These calculated values have been blurred a little, so none is exact.

When selenium substituted for germanium or silicon at the interface of Ge grown on Si(001) (at a coverage of 1.69 × 10¹⁴ atoms cm⁻²) is treated with approximate DFT-r2SCAN, the segregation energy relative to bulk germanium is about -0.22 eV.
With the approximate DFT-r2SCAN functional, the ΔE_seg per defect for the Cu Σ11(113) grain boundary with C at interstitial site 2 and S substituted at the loose site (4-fold supercell) works out to -0.1 eV.
For F as an interstitial at the interface of In0.5Ga0.5As on InP(001) (1.43×10¹⁴ per cm²), we find the approximate DFT-HSE06 segregation energy from bulk InP to be about -0.21 eV.
Method: approximate DFT-r2SCAN; property: GB segregation energy at the energetically preferred site; structure: Ag with Mg in solid solution (750 K); value: about -0.18 eV.
The approximate DFT-HSE06 value of the partitioning energy (bulk In0.25Ga0.75As minus bulk GaAs) for Sb replacing As at the interface between In0.25Ga0.75As and the GaAs(001) substrate (at a coverage of 1.56 × 10¹⁴ atoms cm⁻²) is 0.0 eV.
Evaluating the ΔE_seg per defect for a (11-21) grain boundary in ruthenium with sulfur atoms filling interstices 1 and 2 and replacing the host atoms at the open and crowded sites with approximate DFT-r2SCAN gives -1.93 eV.
For Co2Si in contact with Si(110), with C segregation (remark: this method failed its lab check), the approximate r2SCAN with HSE06 band edges n-SBH is 0.94 eV.
Entry for Mg on Ga's site next to Si on Ga's site in β-Ga2O3 (C2/m): approximate DFT-HSE06 complex binding energy (positive means attraction) for neutral pair from neutral constituents = 3.9 eV.
Applied to the In0.1875Al0.8125As/In0.5Ga0.5As0.5625P0.4375 heterojunction grown on InP(001), approximate HSE06 with spin–orbit coupling gives the E_c(In0.5Ga0.5As0.5625P0.4375) - E_c(In0.1875Al0.8125As) as -0.45 eV.
